Estimated by a model fitted to DFT

estimated r2SCAN+rVV10 gives C2/m NbSb2(10-1) on Fm-3m Ag(100) an ideal work of separation of 1.38 J m⁻².
estimated r2SCAN+rVV10 gives P63/mmc PtSn(10-11) on P6/mmm NdGa2(10-12) an ideal work of separation of 2.84 J m⁻².
estimated r2SCAN+rVV10 predicts that Cu₃Al(001) grown on Ag₂BaSnS₄(001) (remark: this method failed a lab check: work of separation) has an ideal work of separation of 0.87 J m⁻².
estimated r2SCAN+rVV10 gives PdSi(101) grown on TiGe₂(010) an ideal work of separation of 2.05 J m⁻².